Output of a DFT surrogate for materials that may not exist (not first-principles results).

ML-r²SCAN run on La5Si3 deposited on diamond(110) finished: interface energy per unit area = 3.58 J m-2
ML-r²SCAN run on Nb3Te4 deposited on 4H-SiC(0001) finished: interface energy per unit area = 1.95 J m-2
ML-r²SCAN run on TiH2 deposited on Ge(100) finished: interface energy per unit area = 1.13 J m-2
ML-r²SCAN run on TiSb deposited on 4H-SiC(0001) finished: interface energy per unit area = 1.53 J m-2
ML-r²SCAN run on Mg2Cu on diamond(001) finished: interface energy per unit area = 3.83 J m-2
ML-r²SCAN run on PdCoO2 on AlN(10-10) finished: interface energy per unit area = -1.80 J m-2
ML-r²SCAN run on IrSn2 deposited on 4H-SiC(0001) finished: interface energy per unit area = 1.56 J m-2
ML-r²SCAN run on InBi deposited on AlAs(001) finished: interface energy per unit area = 0.61 J m-2
ML-r²SCAN run on Co2Si deposited on H-terminated diamond(100) finished: interface energy per unit area = 2.44 J m-2
ML-r²SCAN run on VNi2 on Ge(111) finished: interface energy per unit area = 0.53 J m-2
ML-r²SCAN run on Nb5Si3 deposited on AlGaAs2(110) finished: interface energy per unit area = 1.32 J m-2
ML-r²SCAN run on TiC on GaN(000-1) finished: interface energy per unit area = -0.61 J m-2
ML-r²SCAN run on Ru2Si deposited on 6H-SiC(0001) finished: interface energy per unit area = 1.49 J m-2
ML-r²SCAN run on ZrPd3 on AlSb(110) finished: interface energy per unit area = 0.60 J m-2
ML-r²SCAN run on YIn deposited on Cd2SeTe(110) finished: interface energy per unit area = -1.20 J m-2
ML-r²SCAN run on Rh2Sn deposited on 6H-SiC(000-1) finished: interface energy per unit area = 0.70 J m-2
ML-r²SCAN run on YPb2 deposited on BAs(110) finished: interface energy per unit area = 0.21 J m-2
ML-r²SCAN run on Ta3B4 on Si(110) finished: interface energy per unit area = 1.45 J m-2
ML-r²SCAN run on TaIr deposited on CdS(000-1) finished: interface energy per unit area = 0.79 J m-2
ML-r²SCAN run on Pt3Sn deposited on ZnO(10-10) finished: interface energy per unit area = 1.05 J m-2
ML-r²SCAN run on Nb2Se deposited on AlN(10-10) finished: interface energy per unit area = 1.94 J m-2
ML-r²SCAN run on ScGa2 deposited on GaAs(100) finished: interface energy per unit area = 0.37 J m-2
ML-r²SCAN run on Sc3Si5 on Ge(110) finished: interface energy per unit area = 0.25 J m-2
ML-r²SCAN run on Ho on ZnO(000-1) finished: interface energy per unit area = -7.10 J m-2